# ML estimates

When TiCuAl4 in I4/mmm is calculated with ML-r²SCAN, the plasmonic quality −ε1/ε2 at 633 nm is 0.0.
We ran ML-r²SCAN on Au3Ni6Ga2 in Im-3m and found that its plasmonic quality −ε1/ε2 at 633 nm is 0.5.
We ran ML-r²SCAN on Cr3NiIr4 in I4/mmm and found that its plasmonic quality −ε1/ε2 at 633 nm is 0.1.
We ran ML-r²SCAN on La2Ru4Al3Si in P-4m2 and found that its plasmonic quality −ε1/ε2 at 633 nm is 0.1.
When Rh3Ga4 in R-3m is calculated with ML-r²SCAN, the plasmonic quality −ε1/ε2 at 633 nm is 0.2.
When GaIrCuSn in F-43m is calculated with ML-r²SCAN, the plasmonic quality −ε1/ε2 at 633 nm is 0.1.
When Th2SiAg2GeAs3Ir6 in P4/mmm is calculated with ML-r²SCAN, the plasmonic quality −ε1/ε2 at 633 nm is 0.0.
When LaCr2Ga in P63/mmc is calculated with ML-r²SCAN, the plasmonic quality −ε1/ε2 at 633 nm is 0.1.
We ran ML-r²SCAN on Cd2PtZnGa in P21/m and found that its plasmonic quality −ε1/ε2 at 633 nm is 0.4.
When Y8NSe3S4 in R-3m is calculated with ML-r²SCAN, the plasmonic quality −ε1/ε2 at 633 nm is 0.9.
We ran ML-r²SCAN on Ru2AlGa4 in I4/mmm and found that its plasmonic quality −ε1/ε2 at 633 nm is 0.1.
When SiSn12Ge3Rh4 in Cmc21 is calculated with ML-r²SCAN, the plasmonic quality −ε1/ε2 at 633 nm is 0.0.